Surrogate-model predictions

Au, vacancy-mediated Zn_Au (V_Au partner), fcc / surrogate r2SCAN / diffusion barrier: 0.5 eV
monoclinic HfO2, vacancy of O next to interstitial N / ML-HSE06 (remark: shallow levels aren't counted) / ε(+5/+4) − E_V: 0.64 eV
diamond (C), F atom occupying a C site next to Mg in place of one C atom / ML-predicted HSE06 / binding energy for all-neutral constituents: 6.88 eV
monoclinic ZrO2, substitutional N on the O site directly beside the Na-on-Zr substitution / surrogate HSE06 (remark: shallow levels aren't counted) / ε(+1/0) above the valence band maximum: 2.17 eV
β-Ga2O3, Sn substituting for Ga paired with interstitial C / estimated HSE06 / equilibrium binding energy at the host's own trapped hole's level: -0.79 eV
diamond cubic Si, F on Si's site next to interstitial Si / ML-estimated HSE06 (remark: shallow levels aren't counted) / ε(0/-1) above the valence band maximum: 0.8 eV
zinc-blende SiC, nearest-neighbour pair of Cr at an interstitial site and a single O atom replacing C / ML-predicted HSE06 / complex binding energy for total charge 0: 1.68 eV
wurtzite GaN (space group P63mc), yttrium in place of one gallium atom beside magnesium substituting for gallium / ML-estimated HSE06 / energy gain upon Mg_Ga(-1) + Y_Ga(0) → Mg_Ga–Y_Ga(-1): 0.01 eV
zinc-blende ZnSe (space group F-43m), Lu on the Zn sublattice as a nearest neighbour of substitutional Mg on the Zn site / ML-predicted HSE06 / charge-conserving binding energy for Lu_Zn(+1) + Mg_Zn(0) → Lu_Zn–Mg_Zn(+1): 0.06 eV
cubic GaAs, nearest-neighbour configuration of the P-on-As substitution and a single F interstitial / ML-predicted HSE06 (remark: shallow levels aren't counted) / +1/-1 charge-state transition energy above the VBM: 0.34 eV
Hf0.5Zr0.5O2 in hafnia's polar orthorhombic form, with Hf and Zr in alternate (001) planes, complex of an arsenic atom occupying a zirconium site and substitutional lithium on the hafnium sublattice / ML-predicted HSE06 (remark: shallow levels aren't counted) / location of ε(-2/-4) above the valence band edge: 3.89 eV
sapphire (Al2O3), zirconium atom occupying an aluminum site paired with a sodium interstitial / surrogate HSE06 / energy released by the reaction Zr_Al(-1) + Na_i(-1) → Zr_Al–Na_i(-2): 1.48 eV
α-quartz SiO2, +1 state of Se atom at an interstitial site / ML-estimated r2SCAN / migration barrier: 0.6 eV
cubic BN, nearest-neighbour configuration of P occupying one B site and a single Sc atom replacing B / surrogate HSE06 (remark: shallow levels aren't counted) / 0/-2 level relative to the VBM: 5.53 eV
TaC (space group Fm-3m), Sn_Ta + V_Ta complex, rock-salt / ML-r2SCAN / rate-limiting migration barrier: 4.92 eV
hafnon, HfSiO4, Nb interstitial in charge state +3 / ML-predicted r2SCAN / long-range migration barrier: 0.58 eV
wurtzite AlN (space group P63mc), nearest-neighbor pair of S on the N site and Mn at an Al site / ML-predicted HSE06 / complex binding energy for total charge 0: 1.03 eV
zinc-blende SiGe, C interstitial next to a substitutional vanadium impurity at the Ge site, an ordered alloy / estimated DFT-HSE06 / binding energy ((vanadium_Ge-C_i)[−1] from vanadium_Ge[−1] + C_i[0], energy cost of separating the pair): 1.09 eV
ZnS, 0 state of Ge_Zn–V_Zn pair, zinc-blende / surrogate HSE06 / diffusion barrier: 1.85 eV
zinc-blende AlAs, Re(Al) diffusing via V(Al) carrying total charge -1 / estimated r2SCAN / diffusion barrier: 2.29 eV
La2O3, substitutional Cl on the O sublattice diffusing with a O vacancy [+1], hexagonal / surrogate r2SCAN / diffusion barrier: 2.6 eV
orthorhombic Si2N2O, Li_i-Na_i pair / surrogate HSE06 / binding energy of the pair in charge state +2: -0.61 eV
cuprite Cu2O, interstitial Cr next to interstitial Mn / ML-estimated HSE06 / binding energy for E_F pinned at the conduction band's bottom: 0.7 eV
ZnTe (space group F-43m), Cl on Te's site next to interstitial H / ML-HSE06 / association energy for Cl_Te(-1) + H_i(-1) → Cl_Te–H_i(-2): 0.33 eV
zinc-blende CdTe (space group F-43m), S on the Te sublattice as a nearest neighbour of an interstitial Cr atom / ML-HSE06 (remark: shallow levels aren't counted) / location of ε(+2/0) above the valence band edge: 0.63 eV
In0.5Ga0.5As, with In and Ga in alternate (001) planes (the real alloy is mostly random), nearest-neighbour pair of the V_Ga defect and one Zr atom in place of a host In atom / ML-estimated HSE06 / binding energy of the pair in charge state -1: 0.69 eV
zinc-blende InP, nearest-neighbor pair of Ni in place of one In atom and a Na_In substitution / ML-HSE06 / energy lowering upon pairing, Na_In(-1) + Ni_In(-1) → Na_In–Ni_In(-2): 0.21 eV
crystalline InGaZnO4, with Ga and Zn ordered in rows, Co in interstitial configuration, q = 0 / ML-r2SCAN / rate-limiting migration barrier: 0.44 eV
wurtzite BeO (space group P6_3mc), interstitial vanadium atom adjacent to Se incorporated on the O sublattice / ML-predicted HSE06 / pairing energy (positive = bound) for Se_O^0 + vanadium_i^-3 ⇌ (Se_O-vanadium_i)^-3: 1.32 eV
2H-MoS2 (space group P63/mmc), Li-on-Mo substitution and a single P atom replacing S side by side / ML-HSE06 (remark: shallow levels aren't counted) / transition level above valence band (0/-1): 0.38 eV
cubic Sc2O3, nearest-neighbor pair of an extra, interstitial Fe atom and Ti in place of one Sc atom / ML-estimated HSE06 / binding energy of the neutral pair: 0.46 eV
bixbyite In2O3, S_O-O_i pair / surrogate HSE06 / binding energy for all-neutral constituents: 0.95 eV